Estimates for ideal, clean interfaces

Cr (110)/Ta₂C (011̄1) junction by ML-estimated r2SCAN+rVV10 => work of separation W_sep 4.02 J/m^2
Pt₆Si₅ (001)/GeSb₂Te₄ (0001) junction by ML-estimated r2SCAN+rVV10 (remark: this method failed a lab check: work of separation) => work of separation W_sep 1.16 J/m^2